Neural-network predictions for possibly hypothetical materials:

ML-r²SCAN+rVV10 predicts that LaGaN in Cmcm, No. 63 has a modulus of rigidity of 55 GPa.
ML-r²SCAN+rVV10 gives CoCd7Ru8P8 in P1 a modulus of rigidity of 54 GPa.